| Formula | Symmetry | Theory | α_direct at λ = 589 nm [per μm] |
|---|---|---|---|
| NaLi₂GaC₂N₆ | #60 | ML-r²SCAN shifted to the HSE06 gap | 0 |
| BiTiNbO6 | P1 | ML-r²SCAN shifted to the HSE06 gap with spin–orbit coupling | 0 |
| Si₁₄H₁₄O₂S₂ | #31 | ML-r²SCAN+rVV10 shifted to the HSE06 gap | 0 |
| SrMg₂Al₂N₄ | #8 | ML-r²SCAN shifted to the HSE06 gap | 0 |
| K₂PuBr₅Cl | #107 | ML-r²SCAN+rVV10 shifted to the HSE06 gap | 0 |
| C30H32N6NiO4P2S4 | P-1 | ML-r²SCAN+rVV10 shifted to the HSE06 gap | 0 |
| BeNb₂O₆ | #4 | ML-r²SCAN shifted to the HSE06 gap | 0 |
| cobalt chromate | #14 | ML-r²SCAN+U shifted to the HSE06 gap | 0 |
| InAlSe₂ | #122 | ML-r²SCAN+rVV10 shifted to the HSE06 gap | 2 |
| Ba₂SrIn₂Se₆ | #139 | ML-r²SCAN shifted to the HSE06 gap | 2 |
| MgP₂Se₄ | #12 | ML-r²SCAN shifted to the HSE06 gap | 6 |
| Ca₃WO₇ | #73 | ML-r²SCAN shifted to the HSE06 gap | 0 |
| SrPbHfGeO₆ | #216 | ML-r²SCAN shifted to the HSE06 gap | 0 |
| Li₂MnTiSe₄ | #121 | ML-r²SCAN shifted to the HSE06 gap | 0 |
| KNa2CuTe2 | P21 | ML-r²SCAN+rVV10 shifted to the HSE06 gap | 0 |
| Ca₃TiSn₂O₉ | #164 | ML-r²SCAN shifted to the HSE06 gap | 0 |
| Rb₂CaO₂ | #122 | ML-r²SCAN shifted to the HSE06 gap | 0 |
| SrMg₅P₄ | #164 | ML-r²SCAN+rVV10 shifted to the HSE06 gap | 0 |
| Tl₂PbO₄ | #227 | ML-r²SCAN shifted to the HSE06 gap | 0 |
| CsYGeSe₃ | #11 | ML-r²SCAN+rVV10 shifted to the HSE06 gap | 5 |
| MgNiRuO₄ | #74 | ML-r²SCAN+U shifted to the HSE06 gap | 2 |
| YRhTeO₆ | #163 | ML-r²SCAN shifted to the HSE06 gap with spin–orbit coupling | 0 |
| RbBe2(BO3)Br2 | R32 | ML-r²SCAN shifted to the HSE06 gap | 0 |
| CaLa₂MgI₂O₄ | #2 | ML-r²SCAN+rVV10 shifted to the HSE06 gap | 0 |
| Tutton salt Tl₂Mn(SO₄)₂·6H₂O | - | ML-r²SCAN+U shifted to the HSE06 gap | 0 |
| Ba₄Ge₂Te₄SeS₃ | #11 | ML-r²SCAN+rVV10 shifted to the HSE06 gap | 1 |
| Be₆Zn₂Cd₄Mo₃WN₁₆ | #31 | ML-r²SCAN shifted to the HSE06 gap | 0 |
| Ge₁₀H₁₄O₃S₂ | #4 | ML-r²SCAN+rVV10 shifted to the HSE06 gap | 0 |
| CaMn₅Cl₁₂ | #12 | ML-r²SCAN+U+rVV10 shifted to the HSE06 gap | 0 |
| Sc₃Ag₃ZrSe₈ | #166 | ML-r²SCAN+rVV10 shifted to the HSE06 gap | 2 |
| Rb3BiV2O8 | P-3m1 | ML-r²SCAN shifted to the HSE06 gap | 0 |
| CsLiAu₂ | #122 | ML-r²SCAN shifted to the HSE06 gap | 19 |